Estimated by a model fitted to DFT

Within estimated DFT-HSE06, Ta substituting for Zr neighboring the Na interstitial (Ta$_\text{Zr}$–Na$_\text{i}$) in HZO (Pc) (an ordered alloy) is found to have a binding energy ((Ta$_\text{Zr}$–Na$_\text{i}$)′′ from Ta$_\text{Zr}$′′′ + Na$_\text{i}^{•}$, energy released on pairing) of 0.99 eV. Within ML-predicted DFT-HSE06, In substituting for Zr neighboring the vanadium interstitial in baddeleyite (zirconia) (remark: shallow levels aren't counted) is found to have a (2+/1+) double donor level above the valence band of 2.54 eV. Within ML-estimated DFT-HSE06, C substituting for Ga neighboring the C interstitial (C$_\text{Ga}$–C$_\text{i}$) in gallium phosphide (remark: shallow levels aren't counted) is found to have a (0/1−) acceptor level below the conduction band of 1.16 eV. Within ML-DFT-HSE06, P substituting for In neighboring Y substituting for Zn (P$_\text{In}$–Y$_\text{Zn}$) in IGZO (P2/m) (an ordered alloy) is found to have a binding energy (neutral pair from neutral constituents, energy released on pairing) of 0.42 eV. A N vacancy defect neighboring the Be interstitial (v$_\text{N}$–Be$_\text{i}$) in gallium nitride was studied in ML-estimated DFT-HSE06, where its binding energy (E$_F$ at the VBM, energy released on pairing) equals -1.34 eV. Mo substituting for W neighboring Zn substituting for W (Mo$_\text{W}$–Zn$_\text{W}$) in 2H-tungsten diselenide (P6$_3$/mmc) was studied in ML-estimated DFT-HSE06 (remark: shallow levels aren't counted), where its (1−/2−) double acceptor level above the valence band equals 0.73 eV. K on Al's site next to interstitial F in alpha-Al2O3 (R-3c) was studied in ML-estimated DFT-HSE06 (remark: shallow levels aren't counted), where its (3+/2+) triple donor level below the conduction band equals 8.1 eV. Within ML-DFT-HSE06, Sn substituting for In neighboring Ti substituting for In (Sn$_\text{In}$–Ti$_\text{In}$) in CuAu-I ordered InGaAs$_2$ (an ordered alloy) is found to have a binding energy (E$_F$ at midgap, energy released on pairing) of -0.27 eV. Lu migration by the interstitial mechanism in Y2O3 (Ia-3) (bixbyite, charge +1) was studied in ML-predicted DFT-HSE06, where its migration barrier equals 1.88 eV. Within ML-estimated DFT-HSE06, Hf substituting for B neighboring Y substituting for B (Hf$_\text{B}$–Y$_\text{B}$) in h-boron nitride is found to have a binding energy (E$_F$ at midgap, energy released on pairing) of 0.7 eV. A Mg vacancy defect neighboring the Cr interstitial (v$_\text{Mg}$–Cr$_\text{i}$) in magnesium oxide was studied in surrogate DFT-HSE06, where its binding energy ((v$_\text{Mg}$–Cr$_\text{i}$)′′ from v$_\text{Mg}$′′ + Cr$_\text{i}^{×}$, energy released on pairing) equals 0.95 eV. Within estimated DFT-HSE06, Cl on S's site next to interstitial Li in 2H-WS2 (P63/mmc) (remark: shallow levels aren't counted) is found to have a (2+/1+) double donor level above the valence band of 0.69 eV. Within ML-DFT-HSE06, O substituting for As neighboring the Cl interstitial (O$_\text{As}$–Cl$_\text{i}$) in gallium arsenide is found to have a binding energy (neutral pair from neutral constituents, energy released on pairing) of 2.08 eV. Y substituting for Ge neighboring the Cu interstitial (Y$_\text{Ge}$–Cu$_\text{i}$) in rutile germanium dioxide was studied in ML-predicted DFT-HSE06, where its binding energy ((Y$_\text{Ge}$–Cu$_\text{i}$)$^{••}$ from Y$_\text{Ge}^{×}$ + Cu$_\text{i}^{••}$, energy released on pairing) equals 0.91 eV. Within ML-predicted DFT-HSE06, Be substituting for Al neighboring Fe substituting for Al (Be$_\text{Al}$–Fe$_\text{Al}$) in aluminum nitride (remark: shallow levels aren't counted) is found to have a (0/1−) acceptor level above the valence band of 1.19 eV. Within estimated DFT-HSE06, the Cu interstitial neighboring a Hf self-interstitial (Cu$_\text{i}$–Hf$_\text{i}$) in monoclinic hafnium oxide (P2$_1$/c) is found to have a binding energy ((Cu$_\text{i}$–Hf$_\text{i}$)$^{•••••}$ from Cu$_\text{i}^{•}$ + Hf$_\text{i}^{••••}$, energy released on pairing) of -0.3 eV. Migration of the Cr interstitial in rhombohedral yttrium oxyfluoride (R$\bar{3}$m) (triply positive) was studied in ML-estimated DFT-r2SCAN, where its migration barrier equals 2.29 eV. Within ML-DFT-HSE06, Se substituting for P neighboring W substituting for In (Se$_\text{P}$–W$_\text{In}$) in indium phosphide is found to have a binding energy ((Se$_\text{P}$–W$_\text{In}$)$^{••}$ from Se$_\text{P}^{•}$ + W$_\text{In}^{•}$, energy released on pairing) of -0.05 eV. Within ML-predicted DFT-HSE06, migration of the Mn interstitial in 4H-silicon carbide (P6$_3$mc) (net charge 0) is found to have a migration barrier of 2.43 eV. Within ML-predicted DFT-HSE06, Al substituting for Ga neighboring Ta substituting for Ga (Al$_\text{Ga}$–Ta$_\text{Ga}$) in β-gallium oxide (remark: shallow levels aren't counted) is found to have a (1+/0) donor level below the conduction band of 0.33 eV. C substituting for Si neighboring the K interstitial (C$_\text{Si}$–K$_\text{i}$) in beta-silicon nitride (P6$_3$/m) was studied in estimated DFT-HSE06 (remark: shallow levels aren't counted), where its (0/1−) acceptor level below the conduction band equals 2.41 eV. Within ML-DFT-HSE06, Ag at a substitutional site neighboring the Ni interstitial (Ag$_\text{C}$–Ni$_\text{i}$) in diamond (carbon) is found to have a binding energy ((Ag$_\text{C}$–Ni$_\text{i}$)′′ from Ag$_\text{C}$′′ + Ni$_\text{i}^{×}$, energy released on pairing) of 3.31 eV. Within estimated DFT-HSE06, Na on Si's site next to interstitial O in α-quartz SiO2 (P3221) is found to have a binding energy ((Na$_\text{Si}$–O$_\text{i}$)$^{•}$ from Na$_\text{Si}^{•}$ + O$_\text{i}^{×}$, energy released on pairing) of 3.09 eV. Zn at a substitutional site neighboring the vanadium interstitial in silicon was studied in ML-estimated DFT-HSE06, where its binding energy ((Zn$_\text{Si}$–vanadium$_\text{i}$)$^{×}$ from Zn$_\text{Si}$′ + vanadium$_\text{i}^{•}$, energy released on pairing) equals 1.96 eV.